Estimates, from a fitted model

ML-estimated Young's modulus [GPa]:
La0.4Ho0.6: 48
Dy0.8Gd0.2AlO3: 300
Zr2Co8Si9O [Fm-3m]: 280
Ar3AlBe2: 59
B6P0.94As0.06: 440
Al3Au [I-42m]: 120
Ti7Sb3C7N3: 170
Zn3.87Sn0.13N0.95: 100